Surrogate-model predictions

compound  method  remark  interfacial work of separation [J/m²]
Pd(100) with a TaSi2(0001) overlayer  ML-estimated r2SCAN+rVV10  -  4.7
AuSn(10-10) with a LiZn(111) overlayer  ML-estimated r2SCAN+rVV10  -  1.7
Pb(111) in contact with anti-anatase-type Mo2N(100)  ML-estimated r2SCAN+rVV10  this method has passed no lab check, and failed one on pairs that react  1.7
Pt(111) with an Ir4Si5(001) overlayer  ML-estimated r2SCAN+rVV10  -  4.3
ZnAs(010) with a Bi2Te2Se(0001) overlayer  ML-estimated r2SCAN+rVV10  -  0.3
FeSn(20-21) with a HfIr3(110) overlayer  ML-estimated r2SCAN+rVV10  -  3.5
R-3m Bi(0001) on Cmcm Nb2B3(111)  ML-estimated r2SCAN+rVV10  -  1.5
BaCu2Se2(001) with a BaPd(111) overlayer  ML-estimated r2SCAN+rVV10  this method failed a lab check: work of separation  1.8
ScAl3C3(0001) with a TaB2(10-11) overlayer  ML-estimated r2SCAN+rVV10  this method failed a lab check: work of separation  1.6
Rh(110) with an Au(100) overlayer  ML-estimated r2SCAN+rVV10  -  3.4
I-42d MgGeAs2(110) on I41/amd ThCl4(101)  ML-estimated r2SCAN+rVV10  -  0.4
NdCd(111) with a TbMg(111) overlayer  ML-estimated r2SCAN+rVV10  -  2.4
Pnma Sr2Si(001) on Immm K2PtS2(001)  ML-estimated r2SCAN+rVV10  -  0.6
IrO2(100) with an YAg(110) overlayer  ML-estimated r2SCAN+rVV10  -  4.5
δ-NbN(100) with a VRh3(110) overlayer  ML-estimated r2SCAN+rVV10  -  3
YbPd(111) with a CoGe(110) overlayer  ML-estimated r2SCAN+rVV10  -  3
AgMg(110) in contact with Si3N4(10−10) (α-silicon nitride type)  ML-estimated r2SCAN+rVV10  this method failed its lab check  2.2
RbHoS2(10-14) with a TiSi2(010) (Cmcm) overlayer  ML-estimated r2SCAN+rVV10  this method failed a lab check: work of separation  1.2
F-43m InP(100) on F-43m BeS(110)  ML-estimated r2SCAN+rVV10  -  0.4
Cmmm Nb5B6(010) on F-43m SiC(110)  ML-estimated r2SCAN+rVV10  this method failed a lab check: work of separation  4.6
hexagonal NbN(10-12) with a NbIr(101) overlayer  ML-estimated r2SCAN+rVV10  -  4.1
BaTiF6(10-10) with a Hf3Te2(001) overlayer  ML-estimated r2SCAN+rVV10  this method failed a lab check: work of separation  0.2
ZrB12(111) with a PtIn2(111) overlayer  ML-estimated r2SCAN+rVV10  -  2.1
Au(001) in contact with rhombohedral trifluoride-type AlF3(10−10)  ML-estimated r2SCAN+rVV10  this method failed a lab check: a work of adhesion's change between two substrates  0.2
PdTe(10-11) with a ZrSi(111) overlayer  ML-estimated r2SCAN+rVV10  -  2.1
WSi2(001) with a TiRe(111) overlayer  ML-estimated r2SCAN+rVV10  -  5.6
PtSn2(111) with an YbHg(111) overlayer  ML-estimated r2SCAN+rVV10  -  1.8
CuSe2(010) with a Pd7Se4(010) overlayer  ML-estimated r2SCAN+rVV10  -  1.3
SrHCl(001) with a V3S(100) overlayer  ML-estimated r2SCAN+rVV10  this method failed a lab check: work of separation  0.8
P63/mcm Hf5Al3N(0001) on P63/mmc Hf(0001)  ML-estimated r2SCAN+rVV10  -  3.9
Cmcm NbB(010) on Cmcm YSi(111)  ML-estimated r2SCAN+rVV10  -  3.4
Pd(111) in contact with Pd-terminated delafossite-type PdCoO2(0001)  ML-estimated r2SCAN+rVV10  this method has passed no lab check, and failed one on pairs that react  4